Predictions of a model fitted to DFT for known or invented materials:

When BeAu on Ge(111) is calculated with ML-r2SCAN with HSE06 band edges (remark: this method failed a lab check), the electron barrier is 0.71 eV.
When the cubic K2SnCl6(110)/monoclinic LaVO4(001) interface is calculated with ML-r2SCAN+rVV10 (remark: this method failed a lab check), the work of separation is 0.41 J/m².
We ran ML-r2SCAN on the samarium tin sulfide Sm2SnS5 (Pbam) and found that its bulk modulus is 83 GPa.
When the lutetium magnesium nitride LuMg3N3 (P63/mmc) is calculated with ML-HSE06, the static dielectric constant is 21.0.
When HfMnRhSi (Cmme) is calculated with ML-r2SCAN, the shear modulus is 110 GPa.
When amorphous Si83Nb12Ge5 oxide is calculated with ML-r2SCAN with HSE06's shift (remark: a learned potential made the glass; this method failed a lab check), the predicted Tauc gap is 5.18 eV.
When the junction between β-Ga2O3 and β-(AlxGa1−x)2O3 (x = 0.125) (substrate: β-Al0.25In0.25Ga1.5O3(001)) is calculated with an ML model of a dielectric-dependent hybrid with spin–orbit coupling (remark: this method failed a lab check), the electron barrier from the first layer into the second is 0.17 eV.
When the (001) surface of TaGe2RhAu3 (P4/nmm) is calculated with ML-r2SCAN, the work function is 4.76 eV.